At the ML-r2SCAN+rVV10 level, non-crystalline Si56N40O4 (2.502 g/cc) (remark: a learned potential made the glass) shows a formation energy per atom of -0.80 eV/atom.
According to ML-r2SCAN with HSE06 band edges, Pa vacancy in Nd2PmPa3O12 (space group Fddd) (remark: further charges may be stable; 4f levels left out) has a trap level Et − Ev (0/-) of 1.42 eV.